Rough figures, taken from calculations and perturbed at random

Formula, Symmetry, Case, Theory, Remark, Result
monoclinic HfO2, P21/c, silicon atom occupying a hafnium site beside lanthanum replacing a hafnium atom, approximate HSE06, the host may rearrange around La_Hf–Si_Hf(+2); the host may rearrange around La_Hf(+2), binding energy for E_F pinned at the host's own trapped hole's level 0.84 eV
alpha-Al2O3, R-3c, interstitial H and F at a site normally held by O side by side, approximate HSE06, a lower state of F_O–H_i(+3) may be missing, stabilization energy of the pair in F_O(+1) + H_i(+1) + h⁺ → F_O–H_i(+3) -0.18 eV
α-quartz SiO2, -, nearest-neighbour pair of the O monovacancy and B at a site normally held by Si, approximate HSE06, -, binding energy with pair and constituents neutral 2.95 eV
w-AlN, -, Ge_Al substitution paired with interstitial N, approximate HSE06, -, binding energy of the complex formed via Ge_Al(+1) + N_i(-1) → Ge_Al–N_i(0) 0.76 eV